β-TlB3O5 by ML-r2SCAN => hole mass 4.4 m_e